a-Ge0.8Hf0.2O2 deposited on GaN | ML-r2SCAN with hybrid band edges (remark: a learned potential made the glass; this method failed a lab check) | conduction band discontinuity (Ge0.8Hf0.2O2 relative to GaN) 1.23 eV
a-La2O3 deposited on MoTe2 monolayer | ML-r2SCAN with hybrid band edges (remark: a learned potential made the glass; this method failed a lab check) | conduction band discontinuity (La2O3 relative to MoTe2) 3.17 eV
a-Al0.7Zr0.3SN0.43 deposited on GaN | ML-r2SCAN with hybrid band edges (remark: a learned potential made the glass; this method failed a lab check) | conduction band discontinuity (Al0.7Zr0.3S1N0.43 relative to GaN) 1.06 eV
a-GaDyO3 deposited on Si | ML-r2SCAN with hybrid band edges (remark: a learned potential made the glass; this method failed a lab check; 4f levels left out) | conduction band discontinuity (GaDyO3 relative to Si) 0.76 eV